Machine-learning estimates, not calculations

Substitutional Bi on the Si sublattice paired with interstitial Na in silicon was studied in surrogate HSE06, where its stabilization energy of the pair in Bi_Si(+1) + Na_i(+1) → Bi_Si–Na_i(+2) equals -0.34 eV. A complex of B substituting for Hf and F on the O site in monoclinic HfO2 was studied in ML-predicted HSE06 (remark: shallow levels aren't counted), where its charge transition level (-1/-2) below the conduction band minimum equals 0.52 eV. A complex of one W atom in place of a host Zr atom and Ga substituting for Zr at nearest-neighbour separation in monoclinic ZrO2 in P21/c was studied in ML-estimated HSE06, where its defect-pair binding energy for Ga_Zr(-1) + W_Zr(-1) → Ga_Zr–W_Zr(-2) equals -0.02 eV. N on O's site next to interstitial Cr in wurtzite ZnO was studied in ML-predicted HSE06, where its binding energy (positive if they attract) (N_O(-1) + Cr_i(+2) → N_O–Cr_i(+1)) equals 1.85 eV. The Sb_Ge-Cr_i pair in tetragonal GeO2 was studied in estimated HSE06, where its binding energy with pair and constituents neutral equals 0.26 eV. Within estimated HSE06, an extra, interstitial hydrogen atom paired with a lithium interstitial in α-quartz SiO2 is found to have a binding energy, neutral complex from neutral partners of 4.66 eV. Within surrogate HSE06, a pair made of a vanadium interstitial defect and a B dopant on a C site in 4H-carborundum (remark: shallow levels aren't counted) is found to have a (+/2+) defect level above the top of the valence band of 1.22 eV. Within ML-estimated HSE06, a nearest-neighbor pair of an extra, interstitial Ga atom and a Hf_Ga substitution in wurtzite GaN is found to have a pair binding energy at total charge +2 of -0.09 eV. The nearest-neighbour configuration of the Be_B substitutional defect and Cl occupying one N site in cubic BN was studied in estimated HSE06, where its energy lowering upon pairing, Be_B(-1) + Cl_N(+2) → Be_B–Cl_N(+1) equals 2.11 eV. Interstitially diffusing Ar with charge 0 in HfZrO4 in Pc (ordered ferroelectric) was studied in ML-r2SCAN, where its kinetic barrier to long-range diffusion equals 1.48 eV. The Au interstitial in charge state +2 in LaAlO3 (rhombohedral) was studied in ML-r2SCAN, where its hopping barrier for long-range diffusion equals 1.85 eV. The Mn-on-Si substitution with S occupying one O site as its nearest neighbour in zircon-type HfSiO4 was studied in ML-HSE06, where its energy lowering upon pairing, Mn_Si(+1) + S_O(+2) → Mn_Si–S_O(+3) equals 1.47 eV. Within ML-estimated HSE06, the Ag interstitial in the 0 charge state in θ-Al2O3 is found to have an activation energy for migration of 0.19 eV. Within ML-predicted HSE06, the Ge_Mo-Cu_i complex in 2H-MoS2 in P63/mmc is found to have a binding energy (positive if they attract) (Ge_Mo(-1) + Cu_i(+1) → Ge_Mo–Cu_i(0)) of 0.72 eV. Within ML-estimated HSE06, diffusing B interstitials, q = +1 in AlN (wurtzite) is found to have a migration barrier of 1.2 eV. Phosphorus on the oxygen site beside boron replacing a gallium atom in beta-Ga2O3 in C2/m was studied in ML-predicted HSE06, where its binding energy of the complex formed via B_Ga(0) + P_O(+5) → B_Ga–P_O(+5) equals 1.93 eV. The Ba_Ga-Hf_Ga pair in cubic GaAs was studied in ML-HSE06, where its binding energy (positive if they attract) (Ba_Ga(-1) + Hf_Ga(+1) → Ba_Ga–Hf_Ga(0)) equals 0.35 eV. Sc_i in charge state +3 in SnO (tetragonal) was studied in ML-predicted r2SCAN, where its migration barrier equals 0.91 eV.